Estimates, from a fitted model

Table. ML-estimated Young modulus [GPa].
Mn0.69Fe0.31B (space group Pnma) = 359
Zr0.2Hf0.8O2 = 262
Y2Mg1.2Sc0.8Si2N = 172
Zr0.25Nb0.75C = 465
Ni4B = 229
PO2 = 43.7
Al2Ir = 250
CoTm2Si2 = 176
YbYErGaGe4O14 = 160
Yb1.86Ni20.37Pt0.63B6 (space group Fm-3m) = 224
Rh3Si = 255
Cr3Li2H4N5 = 152
Ta0.49Co0.51C = 384
ordered Hf0.8Zr0.2C = 431
Lu0.8Er0.2 = 70
Ni2InSm = 102